# Output of a DFT surrogate for possibly hypothetical materials (not simulated directly)

ML-r²SCAN run on cerium technetium oxide Ce6TcO12 [#148] (remark: without LO-TO splitting) finished: highest zone-center phonon frequency = 616 cm⁻¹
ML-r²SCAN run on sodium yttrium selenide NaYSe2 [#125] (remark: without LO-TO splitting) finished: highest zone-center phonon frequency = 207 cm⁻¹
ML-r2SCAN+U run on Fr3K3Mg2Zn2F14 [#143] (remark: without LO-TO splitting) finished: highest zone-center phonon frequency = 496 cm⁻¹
ML-r²SCAN run on CuSn2O3 [P-1] (remark: without LO-TO splitting) finished: highest zone-center phonon frequency = 619 cm⁻¹
ML-r²SCAN run on Zn(OH)F [#19] (remark: without LO-TO splitting) finished: highest zone-center phonon frequency = 3442 cm⁻¹
ML-r²SCAN run on intermetallic LaScTaIr2 [#119] (remark: without LO-TO splitting) finished: highest zone-center phonon frequency = 264 cm⁻¹
ML-r²SCAN run on InSiSnMoAs2 [#129] (remark: without LO-TO splitting) finished: highest zone-center phonon frequency = 364 cm⁻¹
ML-r2SCAN+U run on Mg2FeSbO6 [R3] (remark: without LO-TO splitting) finished: highest zone-center phonon frequency = 708 cm⁻¹
ML-r²SCAN run on intermetallic Ca3Sn [#63] (remark: without LO-TO splitting) finished: highest zone-center phonon frequency = 200 cm⁻¹
ML-r²SCAN run on EuMg2Cu8NO9 [#35] (remark: without LO-TO splitting) finished: highest zone-center phonon frequency = 740 cm⁻¹
ML-r2SCAN+U run on BaFeTeS6 [P312] (remark: without LO-TO splitting) finished: highest zone-center phonon frequency = 372 cm⁻¹
ML-r2SCAN+U run on Li6Co5(P2O7)4 [#2] (remark: without LO-TO splitting) finished: highest zone-center phonon frequency = 1232 cm⁻¹
ML-r²SCAN run on RuTeS [#14] (remark: without LO-TO splitting) finished: highest zone-center phonon frequency = 368 cm⁻¹
ML-r²SCAN run on NaBTe2 [#122] (remark: without LO-TO splitting) finished: highest zone-center phonon frequency = 544 cm⁻¹
ML-r²SCAN run on InSbSeS2 [#166] (remark: without LO-TO splitting) finished: highest zone-center phonon frequency = 277 cm⁻¹
ML-r²SCAN run on ThCS [#12] (remark: without LO-TO splitting) finished: highest zone-center phonon frequency = 1628 cm⁻¹